ML estimates for known or invented materials (not simulated directly).

Task: estimate the ML-r2SCAN+rVV10 result for non-crystalline 67.5GeO2·32.5Al2O3 (remark: a learned potential made the glass).
Answer: material density 3.82 g/cm3

Q: What does ML-r2SCAN+rVV10 give for non-crystalline 56.6La2O3·24.5Ta2O5·7.5Al2O3·11.3HfO2 (remark: a learned potential made the glass)?
A: The material density is 6.84 g/cm3.

Q: What does ML-r2SCAN+rVV10 give for non-crystalline 85Y2O3·15Al2O3 (remark: a learned potential made the glass)?
A: The material density is 4.89 g/cm3.

Task: estimate the ML-r2SCAN+rVV10 result for amorphous Si77Zr15B8 oxide (remark: a learned potential made the glass).
Answer: material density 2.58 g/cm3

Task: estimate the ML-r2SCAN+rVV10 result for amorphous Si95Zr3Bi2 oxide (remark: a learned potential made the glass).
Answer: material density 2.38 g/cm3

Task: estimate the ML-r2SCAN result for a-Co78Hf22 (remark: a learned potential made the glass).
Answer: material density 10.94 g/cm3

Q: What does ML-r2SCAN+rVV10 give for non-crystalline 39.9In2O3·30.8TiO2·29.4SiO2 (remark: a learned potential made the glass)?
A: The material density is 5.33 g/cm3.

Task: estimate the ML-r2SCAN+rVV10 result for non-crystalline Ge6Sb25Se54S15 (remark: a learned potential made the glass).
Answer: material density 4.63 g/cm3

Task: estimate the ML-r2SCAN+rVV10 result for non-crystalline Sb47Te6Se26S21 (remark: a learned potential made the glass).
Answer: material density 5.06 g/cm3

Task: estimate the ML-r2SCAN+rVV10 result for non-crystalline Si0.57Y0.28Ta0.15O0.968N0.645 (remark: a learned potential made the glass).
Answer: material density 4.64 g/cm3

Task: estimate the ML-r2SCAN+rVV10 result for amorphous Zr32Ti31Al19Ga18 oxide (remark: a learned potential made the glass).
Answer: material density 4.54 g/cm3

Q: What does ML-r2SCAN+rVV10 give for non-crystalline 37.9Ta2O5·23.4TiO2·23.4SiO2·15.2HfO2 (remark: a learned potential made the glass)?
A: The material density is 6.32 g/cm3.

Task: estimate the ML-r2SCAN+rVV10 result for non-crystalline Si0.48Al0.3B0.22O1.059N0.454 (remark: a learned potential made the glass).
Answer: material density 2.59 g/cm3

Q: What does ML-r2SCAN+rVV10 give for non-crystalline 61.3In2O3·22.6SiO2·16.1SnO2 (remark: a learned potential made the glass)?
A: The material density is 6.26 g/cm3.

Q: What does ML-r2SCAN+rVV10 give for non-crystalline Hf0.89La0.11O0.932N0.675 (remark: a learned potential made the glass)?
A: The material density is 9.53 g/cm3.

Q: What does ML-r2SCAN+rVV10 give for amorphous Hf64Cu18Si10B8 oxide (remark: a learned potential made the glass)?
A: The material density is 7.83 g/cm3.

Task: estimate the ML-r2SCAN+rVV10 result for amorphous B39Si35Zr26 oxide (remark: a learned potential made the glass).
Answer: material density 2.96 g/cm3

Task: estimate the ML-r2SCAN+rVV10 result for amorphous Si65Li35 oxide (remark: a learned potential made the glass).
Answer: material density 2.32 g/cm3

Q: What does ML-r2SCAN+rVV10 give for non-crystalline Ge4Si13As30Se53 (remark: a learned potential made the glass)?
A: The material density is 3.96 g/cm3.

Task: estimate the ML-r2SCAN+rVV10 result for non-crystalline Ge5As3Te66S26 (remark: a learned potential made the glass).
Answer: material density 4.93 g/cm3

Q: What does ML-r2SCAN+rVV10 give for amorphous Si71Zr16W13 oxide (remark: a learned potential made the glass)?
A: The material density is 3.21 g/cm3.

Q: What does ML-r2SCAN+rVV10 give for amorphous As20Ge38S42 (remark: a learned potential made the glass)?
A: The material density is 3.78 g/cm3.

Task: estimate the ML-r2SCAN+rVV10 result for non-crystalline B15Te75Se10 (remark: a learned potential made the glass).
Answer: material density 5.20 g/cm3

Task: estimate the ML-r2SCAN+rVV10 result for non-crystalline Si0.93Al0.07O0.178N1.191 (remark: a learned potential made the glass).
Answer: material density 3.00 g/cm3

Task: estimate the ML-r2SCAN+rVV10 result for non-crystalline Si0.51Ca0.49O0.633N0.585 (remark: a learned potential made the glass).
Answer: material density 2.93 g/cm3

Task: estimate the ML-r2SCAN+rVV10 result for non-crystalline 29.2Ga2O3·24.6In2O3·46.2ZnO (remark: a learned potential made the glass).
Answer: material density 5.91 g/cm3

Q: What does ML-r2SCAN+rVV10 give for non-crystalline 61.3Al2O3·32.3TiO2·6.5SrO (remark: a learned potential made the glass)?
A: The material density is 3.41 g/cm3.

Task: estimate the ML-r2SCAN result for non-crystalline Co11Si39B50 (remark: a learned potential made the glass).
Answer: material density 4.50 g/cm3

Q: What does ML-r2SCAN+rVV10 give for non-crystalline Ge16Sb21Te32Se31 (remark: a learned potential made the glass)?
A: The material density is 5.21 g/cm3.

Q: What does ML-r2SCAN+rVV10 give for amorphous Se52Sn38Al10 oxide (remark: a learned potential made the glass)?
A: The material density is 4.80 g/cm3.

Q: What does ML-r2SCAN+rVV10 give for non-crystalline 85SiO2·10HfO2·5TiO2 (remark: a learned potential made the glass)?
A: The material density is 2.81 g/cm3.

Q: What does ML-r2SCAN+rVV10 give for non-crystalline 69.3ZnO·13.6Ta2O5·17SiO2 (remark: a learned potential made the glass)?
A: The material density is 5.95 g/cm3.